Output of a DFT surrogate for real and hypothetical materials (not first-principles results)

ML-r2SCAN gives tetragonal Ba$_{2}$ScGa$_{7}$P$_{3}$Pt$_{3}$W (I$\bar{4}$m2) an imaginary part of the interband dielectric function at 3 eV of 14.
ML-r2SCAN predicts that tetragonal GaTiRh$_{2}$ (P4/mmm) has a cohesive energy of 5.4 eV atom⁻¹.
ML-r2SCAN+rVV10 predicts that tetragonal Ca$_{2}$H$_{4}$SeS$_{3}$O$_{12}$ (P4/mmm) has an energy separation between the two lowest conduction bands of 0.1 eV.
ML-r2SCAN predicts that rhombohedral Sn$_{3}$WAs$_{6}$O$_{24}$ (R3) has a maximum longitudinal piezoelectric modulus e of 0.2 C/m².
ML-r2SCAN+SOC gives triclinic H$_{14}$SiC$_{4}$N$_{2}$F$_{6}$ (P$\bar{1}$) a valence-band spin-splitting strength α$_{v}$ of 0.000 eV Å.
ML-r2SCAN predicts that orthorhombic ordered Ba$_{0.5}$Ca$_{0.5}$RuIn$_{2}$ (Amm2) has a spectral reflectance R(λ) at 550 nm of 50 %.
ML-r2SCAN+rVV10 predicts that tetragonal Bi$_{4}$Co (I4$_{1}$/a) has a mass per unit volume of 11 g/cc.
ML-r2SCAN predicts that orthorhombic AlLi$_{3}$SiO$_{5}$ (Pna2$_{1}$) has a Young's modulus of elasticity of 144 GPa.